- FeGe/InAlAs2(001): ML-r²SCAN interface energy 1.51 J/m²
- ScAl3/3C-SiC(001): ML-r²SCAN interface energy 2.10 J/m²
- Mo2N on Si(110), with segregated Sb: ML-r²SCAN interface energy 1.01 J/m²
- VB on Si(111): ML-r²SCAN interface energy 1.91 J/m²
- CaAu5 on AlGaAs2(001): ML-r²SCAN interface energy 0.19 J/m²
- HfN/CdTe(001): ML-r²SCAN interface energy 0.90 J/m²
- Mg/GaN(0001): ML-r²SCAN interface energy -0.52 J/m²
- Ti3Cu4 on AlAs(001): ML-r²SCAN interface energy 0.22 J/m²
- LaIr2 on AlN(000-1): ML-r²SCAN interface energy 1.82 J/m²
- TiCu2Al/Ga2AsSb(110): ML-r²SCAN interface energy 0.89 J/m²
- V2Ga5/GaN(000-1): ML-r²SCAN interface energy 1.39 J/m²
- ScAg/H-terminated diamond(111): ML-r²SCAN interface energy 0.05 J/m²
- Pt2Si/BAs(110): ML-r²SCAN interface energy 1.30 J/m²
- Nb4N5/AlSb(001): ML-r²SCAN interface energy 0.96 J/m²
- MoN/6H-SiC(0001): ML-r²SCAN interface energy -2.72 J/m²
- V3Si/GaN(000-1): ML-r²SCAN interface energy 0.95 J/m²
- LaTe/Cd2SeTe(110): ML-r²SCAN interface energy -0.47 J/m²
- Mo2B/InGaP2(110): ML-r²SCAN interface energy 1.34 J/m²
- HfRh3/In2AsP(001): ML-r²SCAN interface energy 0.15 J/m²
- Zr3Ir/diamond(001): ML-r²SCAN interface energy 2.84 J/m²
- ScNiGa2 on GaN(0001): ML-r²SCAN interface energy 0.52 J/m²
- Nb3Rh on InAlP2(110): ML-r²SCAN interface energy 0.38 J/m²
- TiGe2/GaAs(110): ML-r²SCAN interface energy 0.98 J/m²
- PtSn2/ZnO(0001): ML-r²SCAN interface energy 1.08 J/m²
- YIr2 on ZnS(001): ML-r²SCAN interface energy -0.12 J/m²
- Sc5Si3/ZnO(0001): ML-r²SCAN interface energy -4.62 J/m²
- Ni2B on BP(001): ML-r²SCAN interface energy 1.44 J/m²
- C49-TiSi2/F-terminated diamond(110): ML-r²SCAN interface energy -3.58 J/m²
- Dy/6H-SiC(000-1): ML-r²SCAN interface energy 0.81 J/m²
- Mo3Si/diamond(110): ML-r²SCAN interface energy 4.15 J/m²
- Ta3Au/AlGaN2(0001): ML-r²SCAN interface energy 0.70 J/m²
- VNi2/CdS(0001): ML-r²SCAN interface energy 0.67 J/m²